Compound & Symmetry & Case & Functional & Remark & Result \\
\hline
cubic KCl(100)/orthorhombic AlGaN$_{2}$(010) [wurtzite (10-10)] stack, lattice match 2 & - & - & ML-r2SCAN+rVV10 with HSE06 band edges & - & band offset VBM(KCl) − VBM(AlGaN$_{2}$) -2.1 eV \\
Zr2Co & I4/mcm & (211) surface & ML-r²SCAN & - & WF 3.9 eV \\
Mg$_{4}$CdSe$_{5}$(0001) & P3m1, trigonal & - & ML-r2SCAN+rVV10 & - & ionisation energy 5.9 eV \\
C4H10I3NOPb & P-1 & temperature: 300 & ML-r2SCAN+rVV10 & - & Tr(κ$_{L}$)/3 of the isotopically pure material at 300 K (BTE, r2SCAN functional) 0.8 W/(m K) \\
MnNb$_{2}$Sb & Ama2, orthorhombic & - & ML-r²SCAN & - & room-temperature resistivity 80 μΩ-cm \\
amorphous SiO$_{2}$/HfO$_{2}$ stack with an oxide layer whose cations are 50% silver and 50% lanthanum & - & - & ML-r²SCAN & a learned potential made the glass; this method failed a lab check; the HfO2 is largely crystalline & ΔVt -0.87 V \\
Lu$_{5}$CdSc$_{5}$SiO$_{18}$ & P1, triclinic & missing Si atom (v$_{Si}$), at the chemical potential limit most favorable to the defect & ML-r2SCAN with HSE06 band edges & further charges may be stable & formation energy (E$_{F}$ = E$_{g}$/2) 2.8 eV \\
H$_{5}$Ca$_{2}$Al(PO$_{4}$)$_{4}$ & Cc, monoclinic & - & ML-r²SCAN & - & estimated band gap E$_{g}$ 6.4 eV \\
CaIrIn$_{2}$ & Cmcm, orthorhombic & - & ML-r²SCAN & - & formation enthalpy -0.5 eV/atom \\
BeGeCo$_{2}$P$_{4}$(1 2 1) & I$\bar{4}$, tetragonal & - & ML-r²SCAN & - & surface energy σ 1.3 J/m² \\
Co$_{3}$IrO$_{6}$(11$\bar{2}$3) & R3, rhombohedral & from the bulk band edges & ML-HSE & - & ionisation energy 6.3 eV \\
interface of In$_{x}$Ga$_{1-x}$As (x = 0.3125) with In$_{0.0625}$Ga$_{0.9375}$As$_{0.3125}$P$_{0.6875}$, strained to Al$_{0.6875}$Ga$_{0.3125}$P (110) & - & - & ML-HSE06 + SOC & this method failed a lab check & band offset VBM(In$_{0.3125}$Ga$_{0.6875}$As) − VBM(In$_{0.0625}$Ga$_{0.9375}$As$_{0.3125}$P$_{0.6875}$) 0.6 eV \\
Li$_{22}$Co$_{11}$O$_{20}$Cl$_{4}$ & C2, monoclinic & - & ML-r2SCAN+U & - & bulk modulus 77 GPa \\
ThMo$_{2}$O$_{8}$(10$\bar{1}$2) & P$\bar{3}$m1, trigonal & - & ML-r2SCAN+rVV10 & - & ionisation energy 8.1 eV \\
Ca$_{2}$InN & Cmcm, orthorhombic & Ca_In + In_Ca antisite pair, charge: 0 & ML-r²SCAN & - & formation energy of a pair of neighbouring anti-site defects 1.8 eV \\
CuPd(110) on B-ended HfB2(0001) (aluminium diboride structure) & - & - & ML-r2SCAN+rVV10 & this method failed a lab check & ideal work of separation (W$_{sep}$) 4.3 J/m² \\
orthorhombic NiSi(011) covered by tetragonal Co$_{2}$B(101) & - & - & ML-r2SCAN+rVV10 & this method failed a lab check & separation work 4.0 J/m² \\
Sr0.5Ca0.5SnO3/SrHf0.5Sn0.5O3 on NdScO3(001) & - & - & an ML model of a dielectric-dependent hybrid + SOC & this method failed a lab check & band offset VBM(Sr$_{0.5}$Ca$_{0.5}$SnO$_{3}$) − VBM(SrHf$_{0.5}$Sn$_{0.5}$O$_{3}$) 0.0 eV \\
Zr & P63/mmc & dilute Sr solute & ML-r²SCAN & - & heat of solution ΔH$_{sol}$ from the pure element 1.9 eV \\
Ti$_{2}$Ta$_{2}$NbC$_{5}$ & R3m, rhombohedral & - & ML-r²SCAN & - & bulk modulus 303 GPa \\
amorphous ZrO$_{2}$ with a largely disordered BeIr overlayer & - & - & ML-r²SCAN & a learned potential made the glass & unrelaxed W$_{sep}$ 3.2 J/m² \\
CaGdTiTaO7 & Imma & at 300 K & ML-r²SCAN & - & isotopically pure lattice thermal conductivity 2.0 W/(m K) \\
Mg$_{2}$BrCl$_{3}$ & R$\bar{3}$m, rhombohedral & O on the Br site (O$_{Br}$), at the chemical potential limit most favorable to the defect & ML-r2SCAN+rVV10 with HSE06 band edges & further charges may be stable & formation energy (E$_{F}$ = E$_{g}$/2) 1.5 eV \\
Sr$_{4}$ScBiIr$_{2}$O$_{11}$ & P1, triclinic & - & ML-r²SCAN & - & bulk modulus 139 GPa \\
V(110) on RuSi(110) (caesium chloride structure) & - & - & ML-r2SCAN+rVV10 & this method failed a lab check & ideal work of separation (W$_{sep}$) 4.9 J/m² \\
a-Nb$_{4}$Ge$_{3}$Sb$_{3}$ & - & - & ML-r2SCAN+rVV10 & a learned potential made the glass & density ρ 7.1 g/cm³ \\
Li$_{2}$SeO$_{4}$(1 1 0) & P4$_{1}$22, tetragonal & - & ML-r²SCAN & - & ionisation energy 7.1 eV \\
Cu$_{2}$HfGa(1 1 0) & Fd$\bar{3}$m, cubic & - & an ML model of the study of adsorption in HSE06 (starting from r2SCAN's structures) & - & HSE06 ΔE$_{ads}$(S) -3.1 eV \\
a-Si–B–Lu–Ca–O (26 at.% Si, 4.9 at.% B, 2.8 at.% Lu, 1.4 at.% Ca and 64.9 at.% O) & - & - & ML-r2SCAN+rVV10 & a learned potential made the glass & density ρ 2.7 g/cm³ \\
interface of β-Ga$_{2}$O$_{3}$ with β-AlIn$_{x}$Ga$_{1-x}$O$_{3}$ (x = 0.25), strained to β-Al$_{0.5}$In$_{0.25}$Ga$_{1.25}$O$_{3}$ (010) & - & - & an ML model of a dielectric-dependent hybrid + SOC & this method failed a lab check & band offset VBM(β-Ga$_{2}$O$_{3}$) − VBM(β-AlIn$_{0.25}$Ga$_{0.75}$O$_{3}$) 0.1 eV \\
Cs$_{2}$CuP & Cmcm, orthorhombic & neutral missing Cu atom (v$_{Cu}$), Cu-rich conditions & ML-r²SCAN & - & formation enthalpy 0.9 eV \\
K$_{8}$V$_{3}$Ga$_{3}$S$_{2}$O$_{22}$(0 1 0) & P$\bar{1}$, triclinic & from the bulk band edges & ML-HSE & - & ionisation energy 6.0 eV \\